Every entry in this file is a machine-learned estimate of what the listed functional would return, not a calculated or measured result. Some random noise has been added.

Entry for a film of Ta(110) on AlF₃(101̄0) with 5.8 atoms/nm² of F at the interface (remark: not checked against measurements): ML-estimated r2SCAN relaxed work of separation = 0.4 J/m².
Going by ML-estimated r2SCAN+rVV10, the impurity-modified work of separation for Nb(110) on HfN(110) with 2.3 atoms of Cl per square nanometre trapped beneath the film (remark: this method has passed no lab check, and failed one on pairs that react) should be 1.95 J/m².
As for α-cristobalite-structured SiO₂(101) covered first with 3.7e14 H atoms per square centimetre and then with Pd(111) (remark: this method failed a lab check: a work of adhesion's change between two substrates), the work of separation after relaxation with ML-estimated r2SCAN+rVV10 comes out at 0.53 J/m².
Method: ML-estimated r2SCAN; property: work of separation after relaxation; structure: TiSi(110) covered first with 9.0e14 Ti atoms per square centimetre and then with Rh(111) (remark: not checked against measurements); value: 3.1 J/m².
The relaxed separation energy per unit area for the Sn(100)/β-gallia-structured Al₂O₃(100) interface after the addition of 9.2 atoms of H per square nanometre (remark: not checked against measurements), according to ML-estimated r2SCAN, is about 0.2 J/m².
Note on an overlayer of Pd(111) on PtCoO₂(011̄2) with S at a coverage of 0.62 ML at the buried interface (remark: not checked against measurements): impurity-modified work of separation with ML-estimated r2SCAN is 0.9 J/m².
Checked the ML-estimated r2SCAN+rVV10 work of separation after relaxation for LiTaO₃(101̄0) covered first with S at a dose of 1.1e15 cm^-2 and then with Au(111) (remark: this method failed a lab check: a work of adhesion's change between two substrates) and got about 0.4 J/m².
For the interface between TiN(001) and MoSi₂(001) containing Cl at 0.20 monolayer coverage (remark: not checked against measurements), the ML-estimated r2SCAN interfacial work of separation (both surfaces relaxed, impurity retained by the one that binds it more strongly) is 0.2 J/m².
Method: ML-estimated r2SCAN; property: relaxed separation work; structure: baddeleyite-structured HfO₂(001) covered first with 12.6 Cr atoms per square nanometre and then with Ni(111) (remark: not checked against measurements); value: about 1.9 J/m².
For a system consisting of a film of K(110) on TiAl-terminated Ti₃AlC(001) with F impurities at 7.2e14 cm⁻² at the interface (remark: not checked against measurements), the ML-estimated r2SCAN separation energy per unit area (after relaxation, impurity kept on the side that minimizes the energy) is 0.49 J/m².
Note on the W(110)/NbN(110) interface with an amount of O equivalent to 0.50 ML (remark: not checked against measurements): work of separation with ML-estimated r2SCAN is about 1.90 J/m².
We consider Ir(111) deposited over F at a coverage of 1/2 ML on rock salt-structured TaN(001) (remark: this method has passed no lab check, and failed one on pairs that react), for which the ML-estimated r2SCAN+rVV10 relaxed work of adhesion is about 1.1 J/m².
System: the CuPd(110)/La₂SiO₅(1̄01) boundary decorated with a sheet density of 1.2e15 B atoms per cm² (remark: not checked against measurements); functional: ML-estimated r2SCAN; interfacial work of separation: 1.08 J/m².
In the ML-estimated r2SCAN description of the Cu(001)/polar orthorhombic hafnia-structured HfO₂(110) interface with Ti at 6.8 atoms per nm² (remark: not checked against measurements), the relaxed adhesion energy (work per area to split the interface, minimized over which surface keeps the impurity) is 2.49 J/m².
Q: What is the ML-estimated r2SCAN work of separation for the Bi(0001)/ThO₂(111) boundary decorated with S impurities at 2.5e14 cm⁻² (remark: not checked against measurements)? A: about 0.2 J/m².
With exchange and correlation described by ML-estimated r2SCAN+rVV10, the relaxed work of separation (impurity left on the energetically preferred surface) for Sb(0001) deposited over 13.3 atoms of B per square nanometre on La₂SiO₅(100) (remark: this method failed a lab check: a work of adhesion's change between two substrates) is about 0.6 J/m².
Using ML-estimated r2SCAN, we find that the work of separation for Au(111) in contact with RhSi(001) across an interface containing H at a coverage of 0.87 ML (remark: not checked against measurements) is 0.47 J/m².
ML-estimated r2SCAN+rVV10 | the Ag(111)/Ca-terminated CaSnO₃(010) interface after the addition of B impurities at 7.5e14 cm⁻² (remark: this method failed a lab check: a work of adhesion's change between two substrates) | relaxed work of separation (impurity left on the energetically preferred surface) | about 1.71 J/m²
